Values estimated by a neural network for known or invented materials (not calculations)

| Crystal | Functional | Remark | per-atom formation energy [eV atom⁻¹] |
|---|---|---|---|
| amorphous iron-cobalt-iridium (59 at.% Fe, 24 at.% Co and 17 at.% Ir) | ML-DFT-r2SCAN | a learned potential made the glass | 0.07 |
| non-crystalline germanium-silicon-tellurium-sulfur (15 at.% Ge, 11 at.% Si, 68 at.% Te and 6 at.% S) | ML-r2SCAN+rVV10 | a learned potential made the glass | 0.00 |
| amorphous B52Al27La13Si8 oxide | ML-r2SCAN+rVV10 | a learned potential made the glass | -2.94 |
| non-crystalline Te-Pb-Ge-O (cation ratio Te:Pb:Ge = 59:24:17) | ML-r2SCAN+rVV10 | a learned potential made the glass | -1.27 |
| non-crystalline arsenic-tellurium-selenium (29 at.% As, 23 at.% Te and 48 at.% Se) | ML-r2SCAN+rVV10 | a learned potential made the glass | 0.03 |
| amorphous As37Hf18Se45 | ML-r2SCAN+rVV10 | a learned potential made the glass | -0.56 |
| non-crystalline B/Li-doped SiO2 (13 cation % B and 6 cation % Li) | ML-r2SCAN+rVV10 | a learned potential made the glass | -2.91 |
| non-crystalline Al-Mg-Y-O (cation ratio Al:Mg:Y = 67:24:9) | ML-r2SCAN+rVV10 | a learned potential made the glass | -3.23 |
| amorphous zirconium-zinc (77 at.% Zr and 23 at.% Zn) | ML-DFT-r2SCAN | a learned potential made the glass | -0.02 |
| non-crystalline Ge30.9Mg12.6O20.9N35.6 | ML-r2SCAN+rVV10 | a learned potential made the glass | -1.08 |
| non-crystalline lanthanum-tellurium-sulfur (13 at.% La, 56 at.% Te and 31 at.% S) | ML-r2SCAN+rVV10 | a learned potential made the glass | -0.35 |
| non-crystalline Al-Ta-Hf-O (cation ratio Al:Ta:Hf = 60:33:7) | ML-r2SCAN+rVV10 | a learned potential made the glass | -3.17 |
| amorphous Fe80B17P3 | ML-DFT-r2SCAN | a learned potential made the glass | 0.02 |
| non-crystalline indium-germanium-arsenic-tellurium (5 at.% In, 27 at.% Ge, 9 at.% As and 59 at.% Te) | ML-r2SCAN+rVV10 | a learned potential made the glass | 0.02 |
| amorphous Zn67Hf20Cu13 oxide | ML-r2SCAN+rVV10 | a learned potential made the glass | -2.10 |
| non-crystalline Hf-Y-Ti-O (cation ratio Hf:Y:Ti = 61:32:7) | ML-r2SCAN+rVV10 | a learned potential made the glass | -3.77 |
| amorphous B49Si43Zr8 oxide | ML-r2SCAN+rVV10 | a learned potential made the glass | -2.82 |
| non-crystalline aluminum-nitrogen-oxygen-hydrogen (36 at.% Al, 12 at.% N, 43 at.% O and 9 at.% H, 2.088 g/cm3) | ML-r2SCAN+rVV10 | a learned potential made the glass | -2.44 |
| non-crystalline Mg-Ti-Zr-O (cation ratio Mg:Ti:Zr = 47:41:12) | ML-r2SCAN+rVV10 | a learned potential made the glass | -3.23 |
| non-crystalline IGTO (Sn:In:Ga = 50:29:21) | ML-r2SCAN+rVV10 | a learned potential made the glass | -1.81 |
| non-crystalline W-Y-O (cation ratio W:Y = 71:29) | ML-r2SCAN+rVV10 | a learned potential made the glass | -2.64 |
| non-crystalline germanium-tellurium-sulfur (44 at.% Ge, 22 at.% Te and 34 at.% S) | ML-r2SCAN+rVV10 | a learned potential made the glass | -0.09 |
| non-crystalline copper-carbon (18 at.% Cu and 82 at.% C, 2.654 g/cm3) | ML-r2SCAN+rVV10 | a learned potential made the glass | 0.56 |
| non-crystalline Si-B-Zr-O (cation ratio Si:B:Zr = 71:24:5) | ML-r2SCAN+rVV10 | a learned potential made the glass | -2.91 |